Rough figures, taken from calculations and perturbed at random.

Turning to scandium substituting for hafnium neighboring scandium substituting for hafnium in hafnium zirconate (Pc, monoclinic, an ordered alloy), the approximate HSE metastable E_CBM - E(0/-) amounts to 4.14 eV.
For an interstitial hydrogen atom neighboring oxygen substituting for arsenic in gallium(III) arsenide, the metastable E_CBM - E(+/0) at the approximate HSE level of theory is 1.05 eV.
The predicted conduction band offset of MoSeS with respect to HfSeS for a bilayer with MoSeS on top of HfSeS, using approximate r²SCAN+rVV10 with HSE06 band edges, is about 0.4 eV.
Evaluating the impurity energy difference (In0.25Ga0.75N bulk minus GaN bulk) for the Mn-for-Ga or Mn-for-In substitution at the heterointerface of In0.25Ga0.75N on (0001)-oriented GaN (2.85×10¹⁴ per cm²) (remark: a nearly equal site gives another shift) with approximate r²SCAN gives -0.2 eV.
The approximate r²SCAN (VASP, relaxed) value of the impurity segregation energy from the bulk for B_Si at the a-Zr0.50Si0.50/Si contact (plane 1, site 1, 4 Si neighbours, sample 3) is about -0.51 eV.
As for nitrogen-vacancy-assisted migration of nitrogen-site fluorine in gallium(III) nitride (triply positive) (remark: The guest and the vacancy have formal charges of one sign, so they may repel, and be kept together only by the definition), the Em (3D, upper bound) with approximate r²SCAN comes out at 3.91 eV.
